Machine-learning estimates, not calculations

When substitutional Se on the O sublattice beside F replacing an O atom in β-Ga2O3 is calculated with ML-predicted HSE06, the binding energy, neutral complex from neutral partners is 0.17 eV. When Sb on the C site next to Si in place of one C atom in diamond is calculated with ML-estimated HSE06, the binding energy (positive if they attract) (Sb_C(+1) + Si_C(0) + h⁺ → Sb_C–Si_C(+2)) is -2.53 eV. When the Ga_Mg substitutional defect with interstitial Cu as its nearest neighbour in B1 MgO is calculated with surrogate HSE06, the binding energy when E_F lies at the valence band's top is -1.09 eV. When Cr on the N site paired with a N vacancy in ZrN (rock-salt) is calculated with estimated r2SCAN, the rate-limiting migration barrier is 3.77 eV. When Sc at a site normally held by B and the C interstitial side by side in zinc-blende BN is calculated with ML-HSE06 (remark: shallow levels aren't counted), the energy of the -1/-2 transition above the valence band top is 4.47 eV. We ran ML-estimated HSE06 on carbon in place of one aluminum atom next to tin substituting for aluminum in alpha-Al2O3 (R-3c) and found that its binding energy of the pair in charge state -4 is 1.8 eV. When a vacancy left by a missing As atom and an extra Ni atom between lattice sites side by side in zinc-blende GaAs is calculated with surrogate HSE06 (remark: shallow levels aren't counted), the 0/-1 charge-state transition energy above the VBM is 0.77 eV. We ran ML-estimated HSE06 on a nearest-neighbor pair of a copper interstitial and nitrogen in place of one oxygen atom in wurtzite ZnO (P63mc) (remark: shallow levels aren't counted) and found that its E(+2/+1) − E_VBM is 0.38 eV. We ran estimated HSE06 on Te on the O sublattice as a nearest neighbour of substitutional Na on the Zr site in HfZrO4 (Pc) (an ordered alloy) (remark: shallow levels aren't counted) and found that its transition level below conduction band (-1/-3) is 2.84 eV. We ran ML-HSE06 on the 1NN complex of the Na_i defect with Ba at a site normally held by In in bixbyite In2O3 and found that its binding energy for all-neutral constituents is 2.36 eV. We ran ML-HSE06 on Si occupying one O site and the Mg-on-Hf substitution side by side in baddeleyite-type HfO2 and found that its association energy for Mg_Hf(-2) + Si_O(+2) → Mg_Hf–Si_O(0) is 2.44 eV. When a complex of an O_Si substitution and antimony on the silicon site in diamond cubic Si is calculated with surrogate HSE06, the binding energy (positive if they attract) (O_Si(0) + Sb_Si(+1) → O_Si–Sb_Si(+1)) is 1.21 eV. We ran ML-HSE06 on Cu on C's site next to P on Si's site in 3C-SiC and found that its binding energy (positive if they attract) (Cu_C(-2) + P_Si(+1) → Cu_C–P_Si(-1)) is 2.02 eV. We ran ML-predicted HSE06 on one H atom in an interstitial position with Na occupying one Ga site as its nearest neighbour in InGaZnO4 (P2/m) (an ordered alloy) (remark: shallow levels aren't counted) and found that its energy of the +1/0 transition below the conduction band bottom is 2.56 eV. We ran estimated HSE06 on diffusing Cr interstitials [+1] in Y3Al5O12 (Ia-3d) (garnet) and found that its rate-limiting migration barrier is 0.62 eV. When the nearest-neighbour configuration of a vacancy on the Ga sublattice and the La_Ga substitutional defect in wurtzite GaN is calculated with ML-HSE06, the binding energy (positive if they attract) (La_Ga(0) + v_Ga(+1) → La_Ga–v_Ga(+1)) is 1.52 eV. When Cd on the Zr site next to a Fe interstitial in monoclinic ZrO2 is calculated with ML-predicted HSE06, the binding energy (positive if they attract) (Cd_Zr(-2) + Fe_i(+3) → Cd_Zr–Fe_i(+1)) is 2.04 eV. We ran ML-estimated r2SCAN on He in interstitial configuration in TiC (rock-salt) and found that its migration barrier is 1.37 eV. When a complex of C on the N site and Te replacing a N atom in orthorhombic Si2N2O is calculated with ML-HSE06, the complex binding energy for total charge +1 is 0.44 eV. We ran ML-predicted HSE06 on Li on Ge's site next to a vacancy of Ge in zinc-blende SiGe (an ordered alloy) (remark: shallow levels aren't counted) and found that its transition level above valence band (-1/-2) is 0.75 eV. We ran ML-estimated HSE06 on a complex of the Hf-on-La substitution and the Hf-on-La substitution at nearest-neighbour separation in hexagonal La2O3 and found that its binding energy (positive if they attract) (Hf_La(-1) + Hf_La(-1) → Hf_La–Hf_La(-2)) is 0.34 eV. We ran ML-predicted HSE06 on the B-on-Cd substitution immediately neighbouring F occupying one Te site in zinc-blende CdTe and found that its fixed-charge binding energy for B_Cd(+1) + F_Te(+1) → B_Cd–F_Te(+2) is -0.05 eV. When the Sb interstitial carrying total charge +1 in BAs (F-43m) (zinc-blende) is calculated with surrogate r2SCAN, the hopping barrier for long-range diffusion is 1.59 eV. We ran surrogate HSE06 on a complex of Ge substituting for Si and Se at a site normally held by O at nearest-neighbour separation in α-quartz SiO2 (P3221) and found that its binding energy (positive if they attract) (Ge_Si(0) + Se_O(0) → Ge_Si–Se_O(0)) is 0.53 eV.